Machine-learning estimates for materials that may not exist.

crystal	symmetry	case	method	result
monoclinic ordered Sr$_{0.5}$Ca$_{0.5}$Sn	P2$_{1}$/m, no. 11	-	ML-r2SCAN meta-GGA	ε$_{2}$ at 633 nm 15.0
orthorhombic K$_{3}$MnO$_{3}$	Fdd2, no. 43	300 K	ML-r2SCAN+U	4ph percentage of the scattering rate of heat-carrying modes 14.1
orthorhombic Ce$_{6}$Nb$_{3}$In$_{5}$Ir	Cmmm, no. 65	-	ML-r2SCAN meta-GGA	hyperbolic window width 0.000 eV
trigonal Zr$_{3}$HfN$_{2}$S$_{2}$	P3m1, no. 156	-	ML-r2SCAN meta-GGA	E 284 GPa